Estimates, from a fitted model

# ML-estimated formation enthalpy [eV/atom]; ML-estimated volume per atom [Å^3]; ML-estimated polycrystalline shear modulus [GPa]; ML-estimated melting point [kelvin]; ML-estimated hardness [GPa]
BGaCl₆: -1.24 28 4.3 270 1.13
Fe0.983Ni1.947Ge0.06Mn0.009: -0.10 11.4 80 1600 2.15
La₀.₉Al₀.₁H₃: -0.55 11.1 38 1200 4.57
Ca₂Tb₄MgSi₆O₂₁: -3.50 12.4 60 1900 8.4
Li₆CdCl₈: -1.95 19.0 15 810 0.56
Cmcm Ag₂Sb: 0.01 20 20 830 1.36
K4Ge6RuN6O7: -1.14 15.8 34 1300 5.8
LaMo₃: 0.12 19.3 53 1800 4.71
Fm-3m Co₂IrPd: -0.02 13.0 90 1700 2.01
CeSi₄: -0.41 18.9 55 1500 5.6
LiHgBr3: -1.06 28 7.8 530 0.428
LaO₂: -3.27 15.0 61 2500 6.3
BaIrF₅: -2.73 14.8 21 1000 2.71
Fm-3m CoS₀.₈₁₈₈O₀.₀₇₁₂: -0.52 14.1 60 1500 4.55
SrSn2: -0.53 32 21 1100 1.68
ReO4: -1.37 15.7 10 420 2.53